Surrogate-model predictions

formula	system	theory	reaction energy gain for Na_Ti(-3) + Si_Ti(0) → Na_Ti–Si_Ti(-3) [eV]
rutile TiO2	Na in place of one Ti atom paired with Si on the Ti site	ML-predicted HSE06	0.24